Estimated by a model fitted to DFT

Within ML-predicted HSE06, the Hf_Be-Li_Be complex in wurtzite BeO (remark: shallow levels aren't counted) is found to have a location of ε(+1/0) above the valence band edge of 7.1 eV.
Within surrogate HSE06, Hf-site Y with an adjacent Hf vacancy [-5] in HfO2 (monoclinic) is found to have a migration barrier of 2.72 eV.
A single Sb atom replacing Zn next to Ti at a site normally held by Zn in wurtzite ZnO was studied in estimated HSE06 (remark: shallow levels aren't counted), where its E(+3/+2) − E_VBM equals 1.72 eV.
As substituting for Si next to interstitial H in 3C-SiC was studied in surrogate HSE06 (remark: shallow levels aren't counted), where its thermodynamic charge transition level (+2/0) from the valence band equals 1.32 eV.
B on Hf's site next to a vacancy of O in Hf0.5Zr0.5O2 in hafnia's polar orthorhombic form, with Hf and Zr in alternate (001) planes was studied in surrogate HSE06, where its binding energy (Fermi level at mid-gap) equals 1.75 eV.
Ni_i with charge +1 in CaF2 (fluorite-type) was studied in surrogate r2SCAN, where its hopping barrier for long-range diffusion equals 1.6 eV.
Within ML-HSE06, the S_O-F_i pair in alpha-quartz SiO2 (P3221) (remark: shallow levels aren't counted) is found to have a transition level above valence band (+1/0) of 2.8 eV.
The +2 state of interstitially diffusing Ca in bixbyite Sc2O3 was studied in ML-predicted r2SCAN, where its rate-limiting migration barrier equals 1.83 eV.
Within ML-predicted HSE06, a complex of one Ca atom in place of a host Zr atom and a single O interstitial at nearest-neighbour separation in monoclinic ZrO2 (P21/c) (remark: shallow levels aren't counted) is found to have a E(+1/0) − E_VBM of 0.84 eV.
Within surrogate HSE06, As on Ga's site next to interstitial Na in zinc-blende GaAs (F-43m) is found to have a complex binding energy with E_F at the valence band's top of -0.7 eV.
Lu substituting for B paired with a vacant B site in hexagonal BN was studied in ML-estimated HSE06 (remark: shallow levels aren't counted), where its +1/0 level, VBM-referenced equals 1.49 eV.
Within ML-estimated HSE06, Mn on Ga's site next to Na on Ga's site in wurtzite GaN (remark: shallow levels aren't counted) is found to have a thermodynamic 0/-1 level above the valence band of 1.28 eV.